Properties predicted by machine learning.

Calculations on BaNbV2AsO11 [No. 88] with ML-r²SCAN yield a shear modulus of 41.2 GPa.
With ML-r²SCAN, we obtain for InOs deposited on amorphous ZrO2, with 4.5 interfacial O atoms per nm² (remark: a learned potential made the glass) a unrelaxed work of separation of 2.10 J/m².
With ML-r²SCAN+U, we obtain for Ni2CoV3(PO4)6 [No. 1] a bulk modulus of 147 GPa.
With ML-r²SCAN with HSE06's shift, we obtain for amorphous Si62Mg31Al7 oxide (remark: a learned potential made the glass; this method failed a lab check) a predicted Tauc gap of 6.22 eV.
With ML-r²SCAN+rVV10, we obtain for P4/mmm BaNb7O9(001) on Fm-3m Cu(110), fit 4 (remark: this method failed a lab check) a work of separation of 1.45 J/m².
Calculations on the LiAlSi (110)/CaMoO4 (112) heterointerface with ML-r²SCAN+rVV10 with HSE06 band edges yield a valence offset (film less substrate) of 4.43 eV.
Calculations on Na2ZnNb4O12 [P1] with ML-r²SCAN (remark: without LO-TO splitting) yield a top optical phonon of 917 cm-1.
Calculations on a (01-12)-oriented surface of NaMg3Pt2Ga2 [No. 156] with ML-r²SCAN yield an adsorption energy of OOH by r2SCAN of 2.10 eV.